Estimated by a model fitted to DFT

[ML-predicted HSE06] HfO2 (space group Pca21), Sc on Hf's site next to interstitial N (remark: shallow levels aren't counted): transition level above valence band (0/-1) = 2.83 eV